compound  functional  remark  E$_c$ − E$_F$ at the interface [eV]
ML SnO/IrO$_2$(110)  ML-r2SCAN+rVV10 with HSE06 band edges  this method failed a lab check  2.24
ML WSSe (S side down)/Au(110)  ML-r2SCAN+rVV10 with HSE06 band edges  this method failed a lab check  0.48